Zn₃Si₂Sn₂HgSb₈ in P2₁/c, #14 | ML-r²SCAN+rVV10 | lattice contribution to the thermal conductivity at 300 K (directional average, single isotope per element, r2SCAN + BTE) 2.82 W/mK
film of Au₃Ti on amorphous hafnium silicate | ML-r²SCAN (remark: a learned potential made the glass; this method failed a lab check) | effective work function of the metal on the dielectric 4.39 eV
LiGaSiO4 in I-4 | ML-r²SCAN | bulk modulus B0 75 GPa
hexagonal silicon nitride (101̄0) with a cubic cesium auride (110) overlayer, coincidence cell 2 | ML-r²SCAN+rVV10 with HSE06 band edges | valence-band offset (CsAu minus Si₃N₄) 1.24 eV
Ti₃Pa₃Ge₂Au₉ in Imm2, #44 | ML-r²SCAN | modulus of elasticity in shear 41.7 GPa
Y₂N in R3̄m, #166 | ML-r²SCAN+rVV10 | direction-averaged coefficient of linear thermal expansion (CLTE) at 300 K 7.6 ppm/K
Ti5Te4 on GaAs(001) | ML-r²SCAN with HSE06 band edges (remark: this method failed a lab check) | Ec − EF at the interface 0.66 eV
FeP in Pnma, #62, (011)-oriented surface | ML-r²SCAN | electron work function 5.19 eV
RhGaCu₆ in P4/mmm, #123 | ML-r²SCAN | modulus of elasticity in shear 55 GPa
K₂SiOSe₂ in C2/m, #12 | ML-r²SCAN+rVV10 | conduction-band effective mass 0.38 mₑ
Pa-3 ZnSe2(110) on Pm-3m CoGa(110) | ML-r²SCAN+rVV10 (remark: this method failed a lab check) | ideal work of separation (W_sep) 1.72 J m-2
MgLu2O4 in C2/c | ML-HSE06 with spin-orbit coupling where it matters, over all directions | conduction-band effective mass 0.43 mₑ